Source of all values: a machine-learned model estimating the named method's output, not calculations or measurements. Some random noise has been added.

With exchange and correlation described by ML-estimated HSE06, the defect binding energy (pair and separate parts all uncharged, positive means bound) for the first-neighbour pair formed by a single Nb interstitial and one S atom in place of a host O atom in Ga2O3 is -0.9 eV.
The ML-estimated r2SCAN+rVV10 film-substrate work of separation (including relaxation, with the impurity remaining on the surface where it is more stable) for HfO2(111) (baddeleyite structure) covered first with C at a dose of 4.1e14 cm^-2 and then with Pd(111) (remark: this method failed a lab check: a work of adhesion's change between two substrates) is 0.9 J/m².
If ML-estimated r2SCAN is used for NiAl(110) on WSi-ended W5Si3(110) (W5Si3 structure) with 13.4 S atoms per square nanometre trapped beneath the film (remark: not checked against measurements), the resulting relaxed separation work is about 1.5 J/m2.
In the case of one Co atom in place of a host Ti atom in the first coordination shell of substitutional Cl on the O site in rutile TiO2 (remark: all defects neutral), the pairwise binding energy from ML-estimated HSE06 is 3.6 eV.
ML-estimated r2SCAN puts the segregation energy (final minus initial energy as the dopant leaves the semiconductor interior for the best interface site) for the O_i defect in the interfacial region of Ca5Ge3/Si(110) (remark: an idealized interface) at -2.16 eV.
The value we adopt for the ML-estimated r2SCAN segregation energy of Al substituting for Si at the interface of Zr on Si(111) (remark: an idealized interface) is -1.1 eV.
As for the Sc interstitial at the buried interface of ZrGe2-covered SiGe(110) (remark: an idealized interface), the dopant segregation energy with ML-estimated r2SCAN comes out at about -2.2 eV.
For reference, the ML-estimated HSE06 binding energy of the added interstitial for germanium containing the Zr interstitial attached to the Se2V complex (remark: all defects neutral) is about 2.8 eV.
Using ML-estimated HSE06, we find that the neutral complex binding energy for Mg on a host lattice site and one O atom in an interstitial position on neighbouring sites in silicon is 1.1 eV.
For the segregation energy per dopant atom for substitutional B on the Si site located at the Si(111)/NbCr2 boundary (remark: an idealized interface), the ML-estimated r2SCAN value is -1.0 eV.
Applied to a film of Sn(100) on WB(110) (α-MoB structure) with 2.7e14 atoms/cm² of Mg at the interface (remark: this method has passed no lab check, and failed one on pairs that react), ML-estimated r2SCAN+rVV10 gives the interfacial work of separation (both surfaces relaxed, impurity retained by the one that binds it more strongly) as 1.6 J/m2.
What does ML-estimated HSE06 give for the capture energy (drop in energy on adding one neutral interstitial to the neutral cluster) of a complex of one vacancy and one Sn on adjoining lattice sites in Ge (Fd-3m) with the Zn_i defect attached? 3.8 eV.
For a system consisting of Se at a site normally held by Si at the interface between Gd3Si5 (AlB2 type with ordered vacancies) and Si(110) (remark: an idealized interface), the ML-estimated r2SCAN interface segregation energy (lowest-energy interface site minus semiconductor bulk site) is -3.5 eV.
For a complex of the Sc-on-Si substitution and Li at an interstitial site at nearest-neighbour separation in Si, the binding energy (cost of moving the two defects far apart, all species neutral) at the ML-estimated HSE06 level of theory is 1.4 eV.
For the pair binding energy for the first-neighbour pair formed by B at an interstitial site and Fe at a site normally held by Ge in Ge (remark: all defects neutral), the ML-estimated HSE06 value is 2.61 eV.
With the ML-estimated HSE06 functional, the cumulative binding energy for a vacancy whose nearest neighbours include one Sn and three Bi in Ge (Fd-3m) (remark: all defects neutral) works out to 5.0 eV.
Next is the Co interstitial trapped by the vacancy-centred P4V cluster in silicon, where ML-estimated HSE06 puts the neutral-interstitial binding energy at 2.92 eV.
